Neural-network predictions

ML-r²SCAN+rVV10 with HSE06 band edges gives Tl(0001)/monolayer HfS2 (remark: this method failed a lab check) an electron barrier of 0.23 eV.

ML-r²SCAN+rVV10 with HSE06 band edges gives Nb2CS2/monolayer WSSe (Se side down) (remark: this method failed a lab check) an electron barrier of 1.97 eV.